Surrogate-model predictions

ML-predicted r2SCAN+rVV10 run on TmTl(110) [Pm-3m] on a NdMg2(111) [Fd-3m] substrate finished: work per unit area to separate the interface into two free surfaces = 1.79 J m⁻²
ML-predicted r2SCAN+rVV10 run on Nb(110) [Im-3m] on a NdPt2(110) [Fd-3m] substrate finished: work per unit area to separate the interface into two free surfaces = 3.85 J m⁻²
ML-predicted r2SCAN+rVV10 run on Mg(10-11) [P63/mmc] on a Zr2N2S(0001) [P63/mmc] substrate (remark: this method failed a lab check: work of separation) finished: work per unit area to separate the interface into two free surfaces = 1.34 J m⁻²
ML-predicted r2SCAN+rVV10 run on AlInAs2(100) [P-4m2] [zincblende (110)] on a KNbO3(100) [Amm2] substrate finished: work per unit area to separate the interface into two free surfaces = 0.34 J m⁻²
ML-predicted r2SCAN+rVV10 run on Cu(100) [Fm-3m] on a SrS(100) [Fm-3m] substrate (remark: this method failed a lab check: work of separation) finished: work per unit area to separate the interface into two free surfaces = 0.89 J m⁻²
ML-predicted r2SCAN+rVV10 run on Cmcm YGe(001) on Cmcm YSi(111) finished: work per unit area to separate the interface into two free surfaces = 1.75 J m⁻²
ML-predicted r2SCAN+rVV10 run on Nb5Te4(100) [I4/m] on a SrMoO4(112) [I41/a] substrate (remark: this method failed a lab check: work of separation) finished: work per unit area to separate the interface into two free surfaces = 0.38 J m⁻²
ML-predicted r2SCAN+rVV10 run on ZrO2(111) [Fm-3m] on an InAs(100) [F-43m] substrate finished: work per unit area to separate the interface into two free surfaces = 0.57 J m⁻²
ML-predicted r2SCAN+rVV10 run on Pm-3m HoHg(100) on Fm-3m HfN(100) finished: work per unit area to separate the interface into two free surfaces = 2.41 J m⁻²
ML-predicted r2SCAN+rVV10 run on Pb(100) [Fm-3m] on a Dy2O2Te(102) [I4/mmm] substrate (remark: this method failed a lab check: work of separation) finished: work per unit area to separate the interface into two free surfaces = 0.57 J m⁻²
ML-predicted r2SCAN+rVV10 run on Ce(111)/Sr-terminated SrZrO3(101) (remark: this method failed a lab check: a work of adhesion's change between two substrates) finished: reversible work per unit area to separate the interface into two free surfaces = 1.27 J m⁻²
ML-predicted r2SCAN+rVV10 run on Pd3Te2(010) [Cmcm] on a Cu2MgSiSe4(010) [Pmn21] substrate (remark: this method failed a lab check: work of separation) finished: work per unit area to separate the interface into two free surfaces = 0.74 J m⁻²